Surrogate-model predictions

Q: What does ML-r²SCAN+rVV10 give for R-3m PtCoO2(0001) on R-3m BaNiF6(10-10) (remark: this method failed a lab check: work of separation)?
A: The work of separation (WoS) is 1.8 J/m2.

Task: estimate the ML-r²SCAN+rVV10 result for a Mg3Sb2 (0001)/AgScSe2 (10-12) stack.
Answer: work of separation (WoS) 1 J/m2

Task: estimate the ML-r²SCAN+rVV10 result for a HoTl (110)/Zn3Mo2O9 (001) stack (remark: this method failed a lab check: work of separation).
Answer: work of separation (WoS) 2.2 J/m2

Task: estimate the ML-r²SCAN+rVV10 result for P-421m BaTe3(100) on Pnma BaCl2(001).
Answer: work of separation (WoS) 0.3 J/m2

Q: What does ML-r²SCAN+rVV10 give for a Ta2C (0001)/CdSiAs2 (110) stack (remark: this method failed a lab check: work of separation)?
A: The work of separation (WoS) is 3 J/m2.

Q: What does ML-r²SCAN+rVV10 give for a BaAg2 (011)/CuInO2 (01-12) stack (remark: this method failed a lab check: work of separation)?
A: The work of separation (WoS) is 1.2 J/m2.

Task: estimate the ML-r²SCAN+rVV10 result for a NiSb (0001)/LaSF (001) stack (remark: this method failed a lab check: work of separation).
Answer: work of separation (WoS) 1.7 J/m2

Task: estimate the ML-r²SCAN+rVV10 result for an As2S3 (010)/BaMg2P2 (0001) stack.
Answer: work of separation (WoS) 0.5 J/m2

Q: What does ML-r²SCAN+rVV10 give for a β-W (100)/KF (100) stack (remark: this method failed a lab check: work of separation)?
A: The work of separation (WoS) is 0.8 J/m2.

Q: What does ML-r²SCAN+rVV10 give for a ZrIr3 (110)/V2MoO8 (010) stack (remark: this method failed a lab check: work of separation)?
A: The work of separation (WoS) is 2.8 J/m2.

Task: estimate the ML-r²SCAN+rVV10 result for a WSi2 (101)/NaYS2 (0001) stack (remark: this method failed a lab check: work of separation).
Answer: work of separation (WoS) 0.4 J/m2

Task: estimate the ML-r²SCAN+rVV10 result for Pm-3m PdCu3(111) on P21/c La2Si2O7(001) (remark: this method failed a lab check: work of separation).
Answer: work of separation (WoS) 1 J/m2

Q: What does ML-r²SCAN+rVV10 give for a Ti3AlC (100)/PdSb2 (100) stack?
A: The work of separation (WoS) is 2.1 J/m2.

Task: estimate the ML-r²SCAN+rVV10 result for I-4 Zr3Te(110) on P-6m2 ZrTe(10-10).
Answer: work of separation (WoS) 2.2 J/m2

Task: estimate the ML-r²SCAN+rVV10 result for Cmcm HfGe2(010) on P-6m2 ZrTe(10-10).
Answer: work of separation (WoS) 1.5 J/m2

Q: What does ML-r²SCAN+rVV10 give for a ZrAl3 (001)/NaBr (100) stack (remark: this method failed a lab check: work of separation)?
A: The work of separation (WoS) is 0.6 J/m2.